# Predictions of a model fitted to DFT for materials that may not exist

Q: What does ML-r2SCAN+rVV10 give for CaAg2SnS4 (I-42m) (300 K)?
A: The median heat-carrier speed is 1.40 km s⁻¹.

Q: What does ML-r2SCAN meta-GGA give for TiIn2Ni2Ir (P4/mmm)?
A: The reflectance at 450 nm is 51.4 %.